Estimates, from a fitted model

# ML-estimated thermal conductivity [W/(m K)]; ML-estimated formation enthalpy per atom [eV/atom]
SrSiS$_{3}$ | 1.22, -1.58
Sr$_{0.5916}$Ca$_{2.3664}$Mn$_{0.003}$Al$_{1.94}$Fe$_{0.099}$Si$_{3}$O$_{12}$ | 5.8, -3.40
Ag$_{3}$NbS$_{3.51}$Se$_{0.49}$ | 0.64, -0.52
K2ZrSe3 | 1.18, -1.55
NaCdSb | 1.12, -0.38
YAgP2 | 18.6, -0.87
SrSi$_{3}$O$_{7}$ | 2.22, -3.24
Ga$_{2}$CoSe$_{4}$ (space group #82) | 3.43, -0.64
Al2Fe (space group Fddd) | 9.3, -0.30
Rb$_{3}$Y$_{2}$I$_{6}$Br$_{3}$ (space group #164) | 0.52, -1.84
CoBO$_{3}$ | 22.8, -1.95
LiB$_{2}$AgO$_{4}$ | 3.30, -2.17
K$_{3}$Cr$_{2}$P$_{5}$ | 3.25, -0.47
As5Os12 | 9.7, 0.07
TlBiO2 | 1.86, -1.04
Cu$_{3}$NbPd$_{3.9}$Te$_{0.1}$ | 35.7, -0.25
Mg$_{3}$Bi$_{1.3}$Sb$_{0.7}$ | 1.25, -0.40
K2BeCu3HgTe6 | 0.79, -0.43
OsSe2O8 | 2.52, -0.80
KOCl | 1.20, -1.22
NaHgF$_{3}$ | 1.37, -2.09
Fe$_{2}$NbAl$_{0.7}$Ga$_{0.3}$ | 12.0, -0.33
dititanium oxide (Ti$_{2}$O) | 27.6, -1.96
Ag$_{2}$HfTeO$_{6}$ | 2.04, -1.67